ML-r2SCAN+U and HSE06 predicts that trigonal Cu₂AlCrO₄ (P-3m1) has a birefringence of 0.27.

ML-r2SCAN+rVV10 predicts that monoclinic Ba₂Sr₁₁Ca₂P₁₃ (C2/m) has a mean phonon frequency of 162 cm-1.

ML-r2SCAN meta-GGA gives monoclinic Sm₃SbO₃ (C2/m) a refractive index of 2.9.

ML-r2SCAN+rVV10 predicts that In4Hg2Se2S3O3 (P21/c) has a mean phonon frequency of 206 cm-1.

ML-r2SCAN meta-GGA gives monoclinic KZn(CO₃)(OH) (Pc) a hole Frohlich coupling of 11.

ML-r2SCAN meta-GGA gives tetragonal Ni₂PdAl₃ (P4/mmm) a wavelength (dip in reflectance) of 600 nm.

ML-r2SCAN meta-GGA predicts that the tetragonal BiScNbO₆ (101) surface (P4₂nm) has a tensile surface stress averaged over directions of 0.2 N/m.

ML-r2SCAN meta-GGA predicts that tetragonal LaCu₄P₂ (P4₂/mnm) has a longitudinal sound speed of 5.2 km/s.